Cmmm Ta5B6(010) on Fm-3m Ag(111) / ML-r2SCAN+rVV10 (remark: this method failed a lab check) / work of separation 2.91 J/m²
tetragonal Sn(101) on top of trigonal Sb₂Te(0001) / ML-r2SCAN+rVV10 (remark: this method failed a lab check) / work of separation 0.54 J/m²
P6422 TaSi2(10-10) on F-43m InP(110) / ML-r2SCAN+rVV10 (remark: this method failed a lab check) / work of separation 1.80 J/m²
I41/a BaMoO4(001) on R-3m RbDyS2(0001) / ML-r2SCAN+rVV10 (remark: this method failed a lab check) / work of separation 0.19 J/m²